Estimates for ideal, clean interfaces

With ML-r2SCAN+rVV10, we obtain for Pmmn Cu3Al(021) on P42/mnm MnO2(101) (remark: this method failed a lab check: work of separation) an interface separation energy of 2.43 J/m².